# ML estimates for possibly hypothetical materials (not simulated directly)

According to ML-HSE06, La2ZnRuO6 (space group R-3, #148) has an estimated band gap of 1.77 eV. According to ML-r²SCAN with HSE06's shift, amorphous Ge–Te–Se (26 at.% Ge, 43 at.% Te and 31 at.% Se) (remark: a learned potential made the glass; this method failed a lab check) has an estimated Tauc gap of 0.89 eV.